{"compound": "crystalline W3Nb on an a-ZrO2 substrate, interfacial oxygen 7 nm⁻²", "method": "ML-r2SCAN", "remark": "a learned potential made the glass; this method failed a lab check", "EWF [eV]": 4.14}
{"compound": "In0.1875Al0.0625Ga0.75N/ZnO on GaN(10−10)", "method": "ML-HSE06+SOC", "remark": "this method failed a lab check", "barrier height for holes going from In0.1875Al0.0625Ga0.75N to ZnO [eV]": 0.06}
{"compound": "triclinic ordered Cs0.5Rb0.5RhW2O8", "space_group": "P-1, triclinic", "system": "evaluated at temperature T = 300 K", "method": "ML-r2SCAN", "isotopically pure lattice thermal conductivity [W/mK]": 2.00}
{"compound": "monoclinic C5H7Cl2NO2 (112) surface", "space_group": "P21/c, monoclinic", "method": "ML-r2SCAN", "γ_surf [J/m^2]": 0.12}
{"compound": "tetragonal Li2SrZrO4 (001) surface", "space_group": "I-42m, tetragonal", "method": "ML-r2SCAN", "valence band maximum below the vacuum level [eV]": 5.03}
{"compound": "tetragonal Sc2V5Co6Sb7", "space_group": "I-4m2, tetragonal", "method": "ML-r2SCAN", "incompressibility [GPa]": 127}
{"compound": "Pd dissolved in Ta at 700 K", "method": "ML-r2SCAN", "intergranular segregation free energy [eV]": -0.52}
{"compound": "triclinic SrCu5Si3GeRu2", "space_group": "P-1, triclinic", "method": "ML-r2SCAN", "predicted band-gap energy [eV]": 0.00}
{"compound": "orthorhombic Nb5As (001) surface", "space_group": "Cmmm, orthorhombic", "method": "ML-r2SCAN", "γ_surf [J/m^2]": 2.05}
{"compound": "melt-quenched amorphous Al0.48La0.2B0.18Si0.14O1.57", "method": "ML-r2SCAN", "remark": "a learned potential made the glass", "static relative permittivity": 10.0}
{"compound": "tetragonal LaPd2ZnAl", "space_group": "I-4m2, tetragonal", "method": "ML-r2SCAN", "formation energy per atom [eV atom⁻¹]": -0.77}
{"compound": "amorphous InYO3 on 4H-SiC", "method": "ML-r2SCAN with hybrid band edges", "remark": "a learned potential made the glass; this method failed a lab check", "electron tunneling barrier [eV]": -1.50}
{"compound": "orthorhombic Y5Hf5CuS8", "space_group": "Cccm, orthorhombic", "method": "ML-r2SCAN", "incompressibility [GPa]": 116}
{"compound": "orthorhombic Sc4TeSe2 (001) surface", "space_group": "Cmcm, orthorhombic", "method": "ML-PBEsol", "γ_surf [J/m^2]": 0.87}
{"compound": "monoclinic Ra(NH3)2F2", "space_group": "C2, monoclinic", "method": "ML-HSE06", "predicted band-gap energy [eV]": 6.37}
{"compound": "BaSi2SnO6", "space_group": "Amm2", "method": "ML-r2SCAN", "incompressibility [GPa]": 65}
{"compound": "TiHfCAl", "space_group": "F-43m", "method": "ML-HSE06", "predicted band-gap energy [eV]": 0.00}
{"compound": "monoclinic K2Li2UTe4", "space_group": "C2/m, monoclinic", "system": "Te-site F, at the defect's most favorable μ limit", "method": "ML-r2SCAN with HSE06 band edges", "remark": "further charges may be stable", "defect formation enthalpy with the Fermi energy at midgap [eV]": 1.13}
{"compound": "trigonal Sr4MgAs8O24I2", "space_group": "P-3, trigonal", "method": "ML-r2SCAN+rVV10", "predicted band-gap energy [eV]": 2.75}
{"compound": "monoclinic BaCr2ReNiB4Ir", "space_group": "Pm, monoclinic", "method": "ML-HSE06", "predicted band-gap energy [eV]": 0.00}
{"compound": "monoclinic YSc5Sb6", "space_group": "C2/m, monoclinic", "method": "ML-r2SCAN+rVV10", "plasma frequency [eV]": 2.61}
{"compound": "monolayer InSe on Ru(0001)", "method": "ML-r2SCAN+rVV10 with HSE06 band edges", "remark": "this method failed a lab check", "n-type Schottky barrier [eV]": 0.46}
{"compound": "ZnS0.6875Te0.3125/In0.25Al0.75As0.1875P0.8125 on GaAs(001)", "method": "ML-HSE06+SOC", "remark": "this method failed a lab check", "barrier height for electrons going from ZnS0.6875Te0.3125 to In0.25Al0.75As0.1875P0.8125 [eV]": -0.09}
{"compound": "tetragonal Sr5ZnTe4 (110) surface", "space_group": "I4/m, tetragonal", "method": "ML-r2SCAN+rVV10", "workfunction [eV]": 2.70}